C<sub>13</sub>H<sub>9</sub>ClFNO in Cc by ML-HSE06 => estimated band gap 3.86 eV
Hg2BeP2 in P63/mmc by ML-HSE06 => estimated band gap 0.00 eV
Na<sub>2</sub>CaSiO<sub>4</sub> in Pc by ML-GW (G0W0 from HSE06) => estimated band gap 7.53 eV
LaGdSi<sub>2</sub>S<sub>6</sub> in Cm by ML-G0W0 with spin-orbit coupling => estimated band gap 3.43 eV